Machine-learning estimates, not calculations

With surrogate DFT-HSE06, we obtain for Cu(i)-Bi(Si) in diamond cubic Si (remark: shallow levels aren't counted) a (0/1+) CTL below the CBM of 0.33 eV.

With estimated DFT-HSE06, we obtain for interstitial Hf (Hf(i)) diffusion in TiO2 (space group I41/amd, #141) (anatase, q=+2) a migration barrier of 1.69 eV.

With estimated DFT-HSE06, we obtain for Be(i)-V(Hf) in ferroelectric orthorhombic HfO2 an Eb ((V(Hf)–Be(i))^2+ from V(Hf)^0 + Be(i)^2+, energy released on pairing) of 1.84 eV.

With estimated DFT-HSE06, we obtain for Be(Al)-Be(Al) in corundum (Al2O3) an Eb (EF at midgap, energy released on pairing) of -0.5 eV.

Calculations on interstitial C (C(i)) diffusion in GeO2 (space group P3121, #152) (α-quartz, q=+4) with estimated DFT-r2SCAN yield a migration barrier of 1.35 eV.

Calculations on Ga-vacancy-assisted migration of Ga-site Nb in GaAs (space group F-43m, #216) (zinc-blende, q=-2) with ML-predicted DFT-r2SCAN yield a migration barrier of 2.06 eV.

Calculations on N(i)-Be(Mg) in MgO (space group Fm-3m, #225) with ML-estimated DFT-HSE06 yield an Eb ((Be(Mg)–N(i))^3+ from Be(Mg)^1+ + N(i)^2+, energy released on pairing) of 2.1 eV.

Calculations on V(N)-La(Ga) in hexagonal GaN with estimated DFT-HSE06 yield an Eb (EF at midgap, energy released on pairing) of 0.99 eV.

Calculations on vanadium at an interstitial site neighboring Li at an interstitial site in beta-Ga2O3 with ML-estimated DFT-HSE06 yield an Eb ((Li(i)–vanadium(i))^3+ from Li(i)^1+ + vanadium(i)^2+, energy released on pairing) of -0.58 eV.

Calculations on interstitial Ti (Ti(i)) diffusion in SiC (space group F-43m, #216) (3C, q=+3) with ML-DFT-HSE06 yield a migration barrier of 2.76 eV.

Calculations on Ba on Zr's site next to P on O's site in monoclinic ZrO2 (space group P21/c) with ML-predicted DFT-HSE06 (remark: shallow levels aren't counted) yield a (1+/3+) CTL above the VBM of 2.76 eV.

With ML-DFT-HSE06, we obtain for N(i)-Ta(Mo) in 2H-MoS2 an Eb (neutral pair from neutral constituents, energy released on pairing) of 1.36 eV.

With ML-estimated DFT-HSE06, we obtain for O(i)-Na(Si) in zircon-type ZrSiO4 an Eb ((Na(Si)–O(i))^4- from Na(Si)^3- + O(i)^1-, energy released on pairing) of -0.48 eV.

Calculations on Ta migration by the interstitial mechanism in In2O3 (space group Ia-3) (bixbyite, charge +2) with surrogate DFT-r2SCAN yield a migration barrier of 1.65 eV.

Calculations on Ni(i)-Ga(In) in zinc-blende InP with ML-DFT-HSE06 yield an Eb (neutral pair from neutral constituents, energy released on pairing) of 0.15 eV.

With estimated DFT-r2SCAN, we obtain for Zn-vacancy-assisted migration of Zn-site Ti in ZnO (space group P63mc, #186) (wurtzite, q=0) a migration barrier of 1.48 eV.